A fitted model's guesses (not calculations)

formula; symmetry; case; functional; remark; result
Ta4FeMo5; P4/mmm; -; ML-r2SCAN; -; plasma energy ħω_p 5.51 eV
Sr4Mn3O10; I4/mmm; -; ML-DD-RSH-CAM with spin-orbit coupling; -; estimated bandgap 2.73 eV
Ac2Cu2C2O7; Cc; (010) surface; ML-r2SCAN+rVV10; -; surface energy 0.91 J m-2
crystalline Zr3TaN4/ZrO2 gate stack; -; -; ML-r2SCAN; "a learned potential made the glass; this method failed a lab check"; effective work function (EWF) 3.73 eV